formula; functional; remark; energy of formation from the elements [eV atom⁻¹]
amorphous Pb0.51Ge0.34Al0.15O1.42; ML-r2SCAN+rVV10; a learned potential made the glass; -1.81
amorphous Hf0.83H0.17 (2.226 g/cc); ML-r2SCAN+rVV10; a learned potential made the glass; 0.01
amorphous Ge16In20Ga24Se40; ML-r2SCAN+rVV10; a learned potential made the glass; -0.36
Fe0.77Si0.11P0.12 glass; ML-DFT-r2SCAN; a learned potential made the glass; -0.11
amorphous La0.46Si0.45B0.09O1.72; ML-r2SCAN+rVV10; a learned potential made the glass; -3.37
Zr0.45Ir0.35Ta0.2 glass; ML-DFT-r2SCAN; a learned potential made the glass; -0.53
amorphous Zr43Co57; ML-DFT-r2SCAN; a learned potential made the glass; -0.10
amorphous Al0.41Hf0.35W0.24O2.04; ML-r2SCAN+rVV10; a learned potential made the glass; -3.06
amorphous Ti65Sn15Si13B7 oxide; ML-r2SCAN+rVV10; a learned potential made the glass; -2.97
amorphous Bi71Nb17Pb9La3 oxide; ML-r2SCAN+rVV10; a learned potential made the glass; -1.73
amorphous In47B27Fe26 oxide; ML-r2SCAN+rVV10; a learned potential made the glass; -2.07
amorphous Sn0.21Ge0.14Te0.65; ML-r2SCAN+rVV10; a learned potential made the glass; -0.01
amorphous In16Ge21S44Te19; ML-r2SCAN+rVV10; a learned potential made the glass; -0.30
amorphous phosphorus pentoxide; ML-r2SCAN+rVV10; a learned potential made the glass; -2.18
amorphous Nb0.64H0.36 (1.818 g/cc); ML-r2SCAN+rVV10; a learned potential made the glass; -0.05
amorphous Ca0.36Te0.22Se0.42; ML-r2SCAN+rVV10; a learned potential made the glass; -1.10
Ni0.76Hf0.1B0.14 glass; ML-DFT-r2SCAN; a learned potential made the glass; -0.19
amorphous silicon tungsten oxynitride (W/(Si+W) = 0.06, N/(N+O) = 0.65); ML-r2SCAN+rVV10; a learned potential made the glass; -1.60
amorphous silicon boron zirconium oxynitride (B/(Si+B+Zr) = 0.26, Zr/(Si+B+Zr) = 0.05, N/(N+O) = 0.42); ML-r2SCAN+rVV10; a learned potential made the glass; -2.03
amorphous Al0.64La0.36O1.5; ML-r2SCAN+rVV10; a learned potential made the glass; -3.45
amorphous Zn0.49In0.3Ge0.12Si0.09O1.36; ML-r2SCAN+rVV10; a learned potential made the glass; -1.82
amorphous Zr21Sc8.1Ta4.7O66.1; ML-r2SCAN+rVV10; a learned potential made the glass; -3.61
amorphous Ti67Nb17Si7Zr9; ML-DFT-r2SCAN; a learned potential made the glass; 0.01
amorphous Ta0.85Ti0.08Ge0.07O2.42; ML-r2SCAN+rVV10; a learned potential made the glass; -2.96
Ni0.72Co0.14Si0.06B0.08 glass; ML-DFT-r2SCAN; a learned potential made the glass; -0.02
amorphous Zn0.86In0.14Ox; ML-r2SCAN+rVV10; a learned potential made the glass; -1.56
amorphous Si0.09Se0.77S0.14; ML-r2SCAN+rVV10; a learned potential made the glass; -0.04
amorphous Zr0.18Mg0.14P0.68; ML-DFT-r2SCAN; a learned potential made the glass; -0.61
amorphous Si0.73Zn0.22Sn0.05O1.78; ML-r2SCAN+rVV10; a learned potential made the glass; -2.65
amorphous As57Te26S17; ML-r2SCAN+rVV10; a learned potential made the glass; 0.08
amorphous P0.4Si0.34Ti0.2B0.06O2.17; ML-r2SCAN+rVV10; a learned potential made the glass; -2.72
amorphous Pb0.09Te0.19Se0.72; ML-r2SCAN+rVV10; a learned potential made the glass; 0.03